Learned estimates of DFT results

We ran an ML model of a learned potential on glassy Si-La-Ti-O (cation ratio Si:La:Ti = 75:13:12) and found that its density is 2.8 g/cm3.

When amorphous Sb67Ti33 oxide is calculated with an ML model of a learned potential, the density is 4.4 g/cm3.